Estimates, from a fitted model

Datasheet — intermetallic InAg7
ML-estimated shear modulus μ ........ 27.8 GPa